Estimated by a model fitted to DFT

ML-estimated HSE06 run on monoclinic HfO2, complex formed by a vanadium interstitial and a hafnium monovacancy finished: binding energy (positive if they attract) (v_Hf(-4) + vanadium_i(+3) → v_Hf–vanadium_i(-1)) = 5.49 eV
estimated HSE06 run on 4H-SiC, complex formed by a vanadium interstitial and a beryllium atom occupying a silicon lattice site finished: binding energy (positive if they attract) (Be_Si(-2) + vanadium_i(+1) → Be_Si–vanadium_i(-1)) = 2.42 eV
ML-estimated HSE06 run on ordered Hf0.5Zr0.5O2 in Pc, complex formed by a strontium atom occupying a zirconium lattice site and a carbon atom occupying a zirconium lattice site, alloy with ordered site occupancy finished: binding energy (positive if they attract) (Fermi level at the host's own trapped hole's level) = 0.56 eV